cubic LaAlO₃(110)/tetragonal InGaAs₂(100) [zincblende (110)] by ML-r2SCAN+rVV10 (remark: this method failed a lab check) => work of interfacial separation 1.0 J m-2